These calculated values have been blurred a little, so none is exact

* cubic Y2O3 [Ia-3], Al on Y's site next to Zr on Y's site: approximate HSE06 binding energy for E_F pinned at the conduction band's bottom 0.05 eV
* cubic BN, complex of C at a B site and S replacing a N atom: approximate HSE06 (remark: C_B–S_N can rearrange into a lower defect) binding energy (positive if they attract) (C_B(0) + S_N(+1) → C_B–S_N(+1)) 0.85 eV